Machine-learning estimates, not calculations

Task: estimate the ML-estimated HSE06 result for the N-F pair (N<sub>i</sub>–F<sub>i</sub>) in monoclinic Ga<sub>2</sub>O<sub>3</sub> (remark: shallow levels aren't counted).
Answer: (2+/+) CTL above the VBM 0.67 eV

Task: estimate the surrogate HSE06 result for Sc on Hf's site next to interstitial Mn in monoclinic HfO2 in P21/c (remark: shallow levels aren't counted).
Answer: (4+/3+) CTL above the VBM 0.94 eV

Task: estimate the ML-estimated HSE06 result for the Zn-Si pair (Zn<sub>Al</sub>–Si<sub>Al</sub>) in rhombohedral perovskite AlLaO<sub>3</sub> (remark: shallow levels aren't counted).
Answer: (2+/+) CTL above the VBM 0.3 eV

Task: estimate the estimated HSE06 result for the K-Zn pair (K<sub>i</sub>–Zn<sub>Zr</sub>) in ZrHfO<sub>4</sub> in No. 7 (chemically ordered alloy) (remark: shallow levels aren't counted).
Answer: (-/3-) CTL above the VBM 5.32 eV

Q: What does ML-predicted HSE06 give for the Mg-S pair (Mg<sub>i</sub>–S<sub>O</sub>) in rock-salt MgO (remark: shallow levels aren't counted)?
A: The (+/0) CTL above the VBM is 5.75 eV.

Task: estimate the estimated HSE06 result for the Cu-vacancy pair (Cu<sub>i</sub>–Va<sub>Ga</sub>) in zinc-blende GaSb in No. 216 (remark: shallow levels aren't counted).
Answer: acceptor ionization energy (0/-) 0.07 eV

Q: What does ML-predicted HSE06 give for Cl on O's site next to Mo on In's site in bixbyite In2O3 in Ia-3 (remark: shallow levels aren't counted)?
A: The (3+/2+) CTL above the VBM is 1.8 eV.

Task: estimate the ML-predicted HSE06 result for the W-I pair (W<sub>Cu</sub>–I<sub>O</sub>) in cuprite (Cu<sub>2</sub>O) (remark: shallow levels aren't counted).
Answer: (2+/+) CTL above the VBM 0.59 eV

Task: estimate the ML-HSE06 result for the N-Cl pair (N<sub>O</sub>–Cl<sub>O</sub>) in alpha-quartz GeO<sub>2</sub> in No. 152 (remark: shallow levels aren't counted).
Answer: (+/0) CTL above the VBM 2.33 eV

Q: What does ML-HSE06 give for As on Si's site next to Re on Ge's site in zinc-blende SiGe in F-43m (an ordered alloy) (remark: shallow levels aren't counted)?
A: The (2+/+) CTL above the VBM is 0.53 eV.

Q: What does ML-estimated HSE06 give for N on O's site next to P on Zr's site in monoclinic ZrO2 in P21/c (remark: shallow levels aren't counted)?
A: The (0/2-) CTL above the VBM is 4.47 eV.

Q: What does surrogate HSE06 give for the Y-Sb pair (Y<sub>Al</sub>–Sb<sub>Al</sub>) in alpha-Al<sub>2</sub>O<sub>3</sub> (remark: shallow levels aren't counted)?
A: The (2+/0) CTL above the VBM is 4.57 eV.

Task: estimate the ML-estimated HSE06 result for Ba on Si's site next to interstitial Ni in diamond cubic Si in Fd-3m (remark: shallow levels aren't counted).
Answer: (+/0) CTL above the VBM 0.43 eV

Q: What does ML-HSE06 give for Be on Zn's site next to S on O's site in wurtzite ZnO in P63mc (remark: shallow levels aren't counted)?
A: The (2+/+) CTL above the VBM is 0.21 eV.

Q: What does estimated HSE06 give for the Li-K pair (Li<sub>i</sub>–K<sub>i</sub>) in ZnTe in No. 216 (remark: shallow levels aren't counted)?
A: The (2+/0) CTL above the VBM is 2.19 eV.

Task: estimate the ML-estimated HSE06 result for the W-Sr pair (W<sub>La</sub>–Sr<sub>La</sub>) in A-type La<sub>2</sub>O<sub>3</sub> (remark: shallow levels aren't counted).
Answer: acceptor ionization energy (0/-) 4.36 eV

Task: estimate the ML-HSE06 result for the Na-B pair (Na<sub>In</sub>–B<sub>In</sub>) in cubic InP in No. 216 (remark: shallow levels aren't counted).
Answer: acceptor ionization energy (0/-) 0.22 eV

Task: estimate the ML-predicted HSE06 result for Nb on B's site next to Nb on B's site in BN in F-43m (remark: shallow levels aren't counted).
Answer: (4+/3+) CTL above the VBM 1.53 eV

Q: What does estimated HSE06 give for the Sc-Al pair (Sc<sub>Ti</sub>–Al<sub>Ti</sub>) in rutile TiO<sub>2</sub> (remark: shallow levels aren't counted)?
A: The (0/2-) CTL above the VBM is 0.62 eV.

Q: What does ML-predicted HSE06 give for the vacancy-Be pair (Va<sub>S</sub>–Be<sub>Mo</sub>) in 2H-MoS<sub>2</sub> in No. 194 (remark: shallow levels aren't counted)?
A: The (-/2-) CTL above the VBM is 0.97 eV.

Task: estimate the estimated HSE06 result for the K-F pair (K<sub>Ga</sub>–F<sub>O</sub>) in ZnGaInO<sub>4</sub> in No. 10 (chemically ordered alloy) (remark: shallow levels aren't counted).
Answer: (2+/+) CTL above the VBM 0.08 eV

Q: What does ML-predicted HSE06 give for the Hf-Ca pair (Hf<sub>Sn</sub>–Ca<sub>Sn</sub>) in rutile SnO<sub>2</sub> (remark: shallow levels aren't counted)?
A: The (2+/+) CTL above the VBM is 0.02 eV.

Task: estimate the estimated HSE06 result for the complex formed by vanadium at an interstitial site and a Ga atom occupying a Si lattice site in 4H-SiC (remark: shallow levels aren't counted).
Answer: (+/0) CTL above the VBM 1.97 eV

Q: What does surrogate HSE06 give for the vacancy-Sn pair (Va<sub>Si</sub>–Sn<sub>Si</sub>) in alpha-quartz SiO<sub>2</sub> in No. 154 (remark: shallow levels aren't counted)?
A: The (+/0) CTL above the VBM is 1.02 eV.

Task: estimate the estimated HSE06 result for the S-Al pair (S<sub>N</sub>–Al<sub>Si</sub>) in Si<sub>2</sub>N<sub>2</sub>O in No. 36 (remark: shallow levels aren't counted).
Answer: (+/0) CTL above the VBM 0.14 eV

Q: What does surrogate HSE06 give for Na on Ga's site next to interstitial Be in wurtzite GaN in P63mc (remark: shallow levels aren't counted)?
A: The (+/0) CTL above the VBM is 0.41 eV.

Task: estimate the ML-estimated HSE06 result for a vacancy of O next to interstitial Ni in cubic Y2O3 in Ia-3 (remark: shallow levels aren't counted).
Answer: (4+/3+) CTL above the VBM 1.04 eV

Task: estimate the ML-HSE06 result for Mn on Al's site next to Na on Al's site in wurtzite AlN in P63mc (remark: shallow levels aren't counted).
Answer: acceptor ionization energy (0/-) 1.71 eV

Task: estimate the surrogate HSE06 result for the Zr-S pair (Zr<sub>Ge</sub>–S<sub>Ge</sub>) in diamond-cubic Ge (remark: shallow levels aren't counted).
Answer: (+/0) CTL above the VBM 0.29 eV

Q: What does estimated HSE06 give for the Si-K pair (Si<sub>Ga</sub>–K<sub>Ga</sub>) in ZB GaAs (remark: shallow levels aren't counted)?
A: The acceptor ionization energy (0/-) is 0.35 eV.